{"compound": "monolayer MoSSe (Se side down) on Mg(0001)", "method": "ML-r²SCAN+rVV10 with HSE06 band edges", "remark": "this method failed a lab check", "electron injection barrier [eV]": 0.6}
{"compound": "monolayer Sb2Te3 on RuAl(110)", "method": "ML-r²SCAN+rVV10 with HSE06 band edges", "remark": "this method failed a lab check", "electron injection barrier [eV]": -0.1}